Per our discussion, Mo5GeSb2 has an ML-estimated elastic stiffness constant C13 of 95 GPa.